Properties predicted by machine learning for materials that may not exist (not simulated directly).

Calculations on Y2Te3 (R-3m) with ML-HSE06+SOC yield a CBM effective mass of 0.5 m_0.

Calculations on Ir3 O8 Sr2 (C2/m) with ML-r2SCAN yield a CBM effective mass of 6 m_0.

With ML-r2SCAN, we obtain for Ca1 Gd1 Nb1 O7 Ti1 (Imma) a CBM effective mass of 1.1 m_0.

With ML-r2SCAN, we obtain for Ba1 K2 O8 S2 (R-3m) a CBM effective mass of 0.6 m_0.